Machine-learning estimates, not calculations

| compound | functional | remark | work of separation [J m⁻²] |
|---|---|---|---|
| film of rhombohedral PtCoO2 (01-12) on rhombohedral Ba2BiSbO6 (11-20) | surrogate r2SCAN+rVV10 | this method failed a lab check: work of separation | 1.2 |
| R-3c Ti2O3(0001) on P63/mmc Co(0001) | surrogate r2SCAN+rVV10 | - | 2.79 |
| I4/m Nb5Te4(110) on Pm-3m SmRh(100) | surrogate r2SCAN+rVV10 | - | 2.1 |
| Pd(111) on BaSO4(100) (baryte structure) | surrogate r2SCAN+rVV10 | this method failed a lab check: a work of adhesion's change between two substrates | 0.59 |
| TaN-ended ε-TaN-structured TaN (0001)/CuAu (101) interface | surrogate r2SCAN+rVV10 | this method has passed no lab check, and failed one on pairs that react | 1.94 |
| P63/mmc Sr(10-11) on R-3 Y6WO12(11-20) | surrogate r2SCAN+rVV10 | this method failed a lab check: work of separation | 1.23 |
| brookite-structured TiO2 (001)/Bi (0001) interface | surrogate r2SCAN+rVV10 | this method failed a lab check: a work of adhesion's change between two substrates | 0.32 |
| film of cubic Fe3O4 (100) on tetragonal TlInSe2 (211) | surrogate r2SCAN+rVV10 | this method failed a lab check: work of separation | 0.63 |
| film of cubic ZnRh2O4 (111) on trigonal Ba5Nb4O15 (0001) | surrogate r2SCAN+rVV10 | - | 1.98 |
| film of rhombohedral PdCoO2 (01-15) on cubic Nb3Sn (111) | surrogate r2SCAN+rVV10 | - | 4.17 |
| Ti5Si3 (10−10)/La (001) interface | surrogate r2SCAN+rVV10 | this method has passed no lab check, and failed one on pairs that react | 2.42 |
| film of monoclinic MoTe2 (001) on monoclinic SrBiO3 (10-1) | surrogate r2SCAN+rVV10 | this method failed a lab check: work of separation | 0.48 |
| film of rhombohedral B13C2 (01-12) on monoclinic HfZrO4 (102) [ferroelectric hafnia (210)] | surrogate r2SCAN+rVV10 | this method failed a lab check: work of separation | 2.55 |
| I-4 Ni3P(110) on C2/m TaSb2(20-1) | surrogate r2SCAN+rVV10 | - | 1.78 |
| Fm-3m InTe(111) on C2/m Ni3Sn4(001) | surrogate r2SCAN+rVV10 | - | 1.3 |
| film of cubic VIr3 (111) on monoclinic NbTe2 (20-1) | surrogate r2SCAN+rVV10 | - | 1.79 |